Surrogate-model predictions

| Crystal | Functional | Remark | Work of separation [J/m²] |
|---|---|---|---|
| fcc Pd(100)/hexagonal NdGa₂(101̄2) | surrogate r2SCAN+rVV10 | - | 3.84 |
| tetragonal ZnSnAs₂(110)/orthorhombic SrZrO₃(001) | surrogate r2SCAN+rVV10 | - | 1.14 |
| fcc Ac(100)/hexagonal Re(0001) | surrogate r2SCAN+rVV10 | - | 2.97 |
| rhombohedral Zr₃O(101̄1)/tetragonal Cr₅B₃(101) | surrogate r2SCAN+rVV10 | - | 5.2 |
| rock-salt LiH(100)/cubic Si(111) | surrogate r2SCAN+rVV10 | - | 1.02 |
| monoclinic Ir₄Si₅(001)/rhombohedral B₆As(0001) | surrogate r2SCAN+rVV10 | this method failed a lab check: work of separation | 3.36 |
| Ti-ended Ti₂SC(0001)–Re(0001) interface | surrogate r2SCAN+rVV10 | this method has passed no lab check, and failed one on pairs that react | 5.09 |
| cubic MgAu(100)/bcc Cr(100) | surrogate r2SCAN+rVV10 | - | 2.72 |
| La(111) on MgWO4(010) (wolframite structure) | surrogate r2SCAN+rVV10 | this method failed a lab check: a work of adhesion's change between two substrates | 1.25 |
| orthorhombic LiC(101)/trigonal Nd₂O₂Se(011̄1) | surrogate r2SCAN+rVV10 | - | 0.95 |
| tetragonal TiAlN₂(001) [rock salt (100)]/lorándite TlAsS₂(001) | surrogate r2SCAN+rVV10 | this method failed a lab check: work of separation | 1.43 |
| P63/mmc Sr(10-10) on I4/mcm KInTe2(100) | surrogate r2SCAN+rVV10 | this method failed a lab check: work of separation | 1.47 |
| fcc Rh(100)/antifluorite Mg₂Si(111) | surrogate r2SCAN+rVV10 | this method failed a lab check: work of separation | 3.49 |
| cubic Mo₃Ge(100)/cubic MgAg(100) | surrogate r2SCAN+rVV10 | - | 2.63 |
| I41/amd YSi2(103) on Pm-3m LaZn(110) | surrogate r2SCAN+rVV10 | - | 1.96 |
| I-4 Ni3P(100) on Pm-3m HoTl(110) | surrogate r2SCAN+rVV10 | - | 2.99 |
| SrO(001)–Al(111) interface | surrogate r2SCAN+rVV10 | this method failed a lab check: a work of adhesion's change between two substrates | 0.99 |
| cubic BaMoO₃(110)/tetragonal InGaAs₂(001) [zincblende (100)] | surrogate r2SCAN+rVV10 | this method failed a lab check: work of separation | 0.83 |
| Cmcm TiSi2(010) on Pnma ZrGe(001) | surrogate r2SCAN+rVV10 | - | 2.73 |
| Pm-3m TmMg(110) on Fm-3m Al(110) | surrogate r2SCAN+rVV10 | - | 2.25 |
| orthorhombic YCuS₂(100)/perovskite KMgH₃(100) | surrogate r2SCAN+rVV10 | - | 0.29 |
| tetragonal BaTe₂(112)/tetragonal AlGaAs₂(100) [zincblende (110)] | surrogate r2SCAN+rVV10 | - | 0.76 |
| α-V₂C(110)/orthorhombic SnS(100) | surrogate r2SCAN+rVV10 | this method failed a lab check: work of separation | 2.81 |
| hexagonal AuSn(101̄1)/cubic ScPt₃(110) | surrogate r2SCAN+rVV10 | - | 3.14 |
| β′-NbRu(110)/hexagonal WC(101̄1) | surrogate r2SCAN+rVV10 | - | 5.29 |
| cubic Laves phase PrPt₂(100)/hexagonal MoSe₂(0001) | surrogate r2SCAN+rVV10 | this method failed a lab check: work of separation | 0.94 |
| α-Pt₂Si(101)/hexagonal Tm(0001) | surrogate r2SCAN+rVV10 | - | 4.12 |
| rutile IrO₂(100)/tetragonal Hf₃Te₂(001) | surrogate r2SCAN+rVV10 | - | 0.55 |
| hexagonal Tm(0001)/cubic CoSi(100) | surrogate r2SCAN+rVV10 | - | 3.91 |
| tetragonal MnPd(001)/hexagonal BeO(112̄0) | surrogate r2SCAN+rVV10 | this method failed a lab check: work of separation | 1.08 |
| F-43m ZnTe(100) on Pna21 ZnCl2(010) | surrogate r2SCAN+rVV10 | - | 0.75 |
| P21/m TaSe3(001) on P-43m Cu3TaSe4(110) | surrogate r2SCAN+rVV10 | this method failed a lab check: work of separation | 0.46 |